Machine-learning estimates, not calculations

Calculations on a vanadium interstitial defect next to zirconium at the hafnium position in monoclinic hafnium dioxide with ML-estimated hybrid DFT (HSE06) yield an E_bind (neutral defects, energy cost of separating the pair) of 0.12 eV.
With surrogate HSE06, we obtain for Ni interstitial with charge +3 in Al2O3 (corundum) a hopping barrier for long-range diffusion of 3.29 eV.